compound, space group, method, ΔHf (incl. SOC) [eV/atom]
AgLaSb, P6_3mc, ML-r2SCAN, -0.92
Ni5Ag5As2, C2/m, ML-r2SCAN, 0.02
Hg2S2O7, R3m, ML-r2SCAN, -1.04
TiHf2YN4, P2/m, ML-r2SCAN, -1.90